Estimates for ideal, clean interfaces

1. CaAgAs(10-10) [P-62m] on top of SrZn2As2(0001) [P-3m1]: ML-r²SCAN+rVV10 work of interfacial separation 1.47 J m⁻²
2. Al3Sc(111) in contact with WO3(−101) (monoclinic tungsten trioxide structure): ML-r²SCAN+rVV10 (remark: this method failed a lab check: a work of adhesion's change between two substrates) work of separation (WoS) 1.43 J m⁻²
3. P63/m Ti3Se4(10-10) on Fd-3m Y2Ti2O7(110): ML-r²SCAN+rVV10 (remark: this method failed a lab check: work of separation) work of interfacial separation 1.44 J m⁻²
4. C2/c CaAl4O7(100) on P212121 BaSiO3(001): ML-r²SCAN+rVV10 work of interfacial separation 1.17 J m⁻²
5. Cmcm NiB(010) on Pm-3m Na3OCl(110): ML-r²SCAN+rVV10 (remark: this method failed a lab check: work of separation) work of interfacial separation 0.54 J m⁻²
6. YB12(110) [Fm-3m] on top of CsF(110) [Fm-3m]: ML-r²SCAN+rVV10 (remark: this method failed a lab check: work of separation) work of interfacial separation 1.01 J m⁻²
7. Cmcm VB(001) on Fm-3m Pd(111): ML-r²SCAN+rVV10 work of interfacial separation 4.91 J m⁻²
8. Cd(10-10) [P63/mmc] on top of Cs2HgO2(110) [I4/mmm]: ML-r²SCAN+rVV10 (remark: this method failed a lab check: work of separation) work of interfacial separation 0.54 J m⁻²